Estimates, from a fitted model

# ML-estimated incompressibility [GPa]; ML-estimated microhardness [GPa]; ML-estimated rigidity [GPa]; ML-estimated tensile modulus [GPa]
Ca₀.₂Sr₀.₈Ru₁.₉₂As₂: 71, 4.49, 46, 120
Ti₂InO: 144, 3.79, 60, 150
Ca₄NbO₈Rh: 128, 8.2, 67, 170
SrPdS₃ [Pnma]: 51, 2.64, 21, 54
YGe₆Rh₃Fe₃: 158, 8.6, 79, 200
Ca₃N: 33.2, 1.83, 12, 31
CClF: 6.9, 0.96, 3.9, 10
BaGd2S4 [Pnma]: 63, 2.89, 32, 78
Nd₀.₁₅Dy₀.₈₅P: 94, 6.6, 61, 150
NiTaInS: 116, 3.40, 45, 120
AgSi: 92, 3.56, 38, 100
CCe: 88, 6.7, 40, 100
Ti₂N₃: 262, 17.6, 150, 370
TiGe: 135, 8.4, 77, 200
BaRh₆Se₁₀: 107, 5.0, 44, 110
Sr₃Sb₂MgS₉ [P6₃/mmc]: 41.1, 2.35, 21, 53